Estimates from a network trained on simulations:

| compound | space group | functional | DD-r2SCANH minimum direct gap minus fundamental gap [eV] |
|---|---|---|---|
| Ti2PdO6 | P42/mnm | ML-DD-r2SCANH with spin-orbit coupling | 0.006 |